Compound; Space group; Theory; Result
HfZrPd4O12; P-1; ML-r2SCAN; binding energy of the hole polaron 104 meV
La2SrPd; P4/mmm; ML-r2SCAN; longitudinal elastic wave velocity (vl) 2.85 km/s
Mg3AsN; Cmc2_1; ML-r2SCAN; hole mass parallel to the c-axis 0.48 m_e
Ti2V3C2N3; Pmn21; ML-r2SCAN; imaginary dielectric function ε2 (interband only) at 2 eV 18.0